Output of a DFT surrogate for real and hypothetical materials (not simulated directly).

crystal; symmetry; case; method; remark; result
BeTe (110)/Mg3La interface; -; -; ML-DFT (r2SCAN); -; interfacial energy σ -0.95 J m⁻²
ZrS (001) (P4/nmm)/GeSe (001) (Pnma) interface; -; -; ML-r2SCAN+rVV10 with HSE06 band edges; this method failed a lab check; φBn 0.53 eV
orthorhombic TaMoN2(012) surface; Pmmn, no. 59; -; ML-DFT (r2SCAN); -; work function φ 4.10 eV
Sr6N2SbCl3; C2/m; -; ML-r2SCAN+rVV10; -; mh* 2.89 m_e
orthorhombic IrSbS; Pmn21, no. 31; -; ML-r2SCAN+rVV10; -; estimated VBM–CBM gap 0.98 eV
cubic Mg3N2; -; Se substituting for N, in the growth environment that most promotes this defect; ML-r2SCAN with HSE06 band edges; further charges may be stable; E_form (EF at midgap) 0.69 eV
tetragonal Ca3SrSe4(112) surface; P4/mmm, no. 123; -; ML-DFT (r2SCAN); -; γ_surf 0.52 J m⁻²
B2As; I4/mcm; (101) surface; ML-r2SCAN+rVV10; -; IP 5.25 eV